K2NaGe3P7 [C2/m] / ML-r²SCAN+rVV10 / mean lattice thermal conductivity with one isotope of each element at 300 K by the Boltzmann equation in r2SCAN 1.14 W/(m K)
Ba3Cr2O5Se2 [P-43m] / ML-r2SCAN / plasma frequency 1.08 eV
LiGaSiAs2Te [Cc] / ML-r²SCAN+rVV10 (remark: without LO-TO splitting) / highest zone-center phonon 446 cm⁻¹
GaP0.3125As0.6875/AlP heterojunction (substrate: Al0.4375Ga0.5625As(001)) / ML-HSE06 + spin-orbit coupling (remark: this method failed a lab check) / hole barrier from the first layer into the second 0.82 eV
amorphous (Bi2O3)0.556(La2O3)0.154(ZnO)0.291 / ML-r2SCAN (remark: a learned potential made the glass) / static dielectric constant 22.6
Y4MnTeS2 [P2/m] / ML-r2SCAN / formation energy -1.49 eV per atom
amorphous B0.58W0.42O1.42N0.47 / ML-r²SCAN+rVV10 (remark: a learned potential made the glass) / density 4.82 g/cm³
Tl3MoI4 [P-1], temperature: 300 / ML-r2SCAN / mean lattice thermal conductivity with one isotope of each element at 300 K by the Boltzmann equation in r2SCAN 0.293 W/(m K)